Surrogate-model predictions for real and hypothetical materials (not simulated directly)

WFeMn2O6 (P1) was studied in ML-r2SCAN+U and HSE06, where its static dielectric constant equals 23.1.
VLaCs3PO8 (Pbam) was studied in ML-HSE06 hybrid DFT, where its predicted band gap equals 4.89 eV.